formula  theory  interface energy per unit area [J/m2]
CrB on CdSe(000-1)  ML-r²SCAN  2.1
BAs(110) covered by PdBi<sub>2</sub>  ML-r²SCAN  1.2
PtSn2 on CdS(000-1)  ML-r²SCAN  0.7
Ag3Sn on AlGaN2(10-10)  ML-r²SCAN  1.7
BeTe(110) covered by HfRh<sub>3</sub>  ML-r²SCAN  0.5
Si(001) covered by Lu<sub>5</sub>Si<sub>3</sub>, with segregated Zn  ML-r²SCAN  0.8
InP(001) covered by TaIr<sub>3</sub>  ML-r²SCAN  1.0
Pt2Si on 4H-SiC(0001)  ML-r²SCAN  1.4
InGaP<sub>2</sub>(110) covered by NbNi<sub>3</sub>  ML-r²SCAN  0.6
AlAs(110) covered by Gd<sub>3</sub>Si<sub>5</sub>  ML-r²SCAN  0.1
GaAs(001) covered by ScSn<sub>2</sub>  ML-r²SCAN  0.0
H-terminated diamond(111) covered by Nb<sub>3</sub>Au  ML-r²SCAN  1.0
Ga<sub>2</sub>AsSb(001) covered by Er<sub>3</sub>Si<sub>5</sub>  ML-r²SCAN  0.2
Sc3RuC4 on InAlP2(001)  ML-r²SCAN  -0.5
AlGaN<sub>2</sub>(10-10) covered by TaIr  ML-r²SCAN  1.7
Be5Au on Si(001), with segregated Ba  ML-r²SCAN  1.0
YSn3 on AlGaSb2(001)  ML-r²SCAN  0.1
BAs(001) covered by MgPd  ML-r²SCAN  0.6
β-Ga<sub>2</sub>O<sub>3</sub>(001) covered by Pt<sub>7</sub>Cu  ML-r²SCAN  1.9
AlGaN<sub>2</sub>(0001) covered by ScGa<sub>3</sub>  ML-r²SCAN  0.5
Nb3Au2 on H-terminated diamond(111)  ML-r²SCAN  0.7
Er2Pt on AlSb(110)  ML-r²SCAN  -0.2
YH2 on AlSb(001)  ML-r²SCAN  0.1
Ga<sub>2</sub>AsSb(001) covered by ZrRu  ML-r²SCAN  0.6
Co on Si(001), with segregated Zr  ML-r²SCAN  0.5
CdTe(110) covered by ZrSi  ML-r²SCAN  0.7
BeTe(001) covered by Ti<sub>3</sub>Cu<sub>4</sub>  ML-r²SCAN  0.4
PdGe on AlN(000-1)  ML-r²SCAN  2.0
c-BN(001) covered by ZrGe<sub>2</sub>  ML-r²SCAN  2.7
GaN(0001) covered by CuAl<sub>2</sub>  ML-r²SCAN  -0.9
Si(110) covered by YPt<sub>2</sub>, with segregated Se  ML-r²SCAN  -0.1
InGaP<sub>2</sub>(001) covered by CuAl  ML-r²SCAN  0.8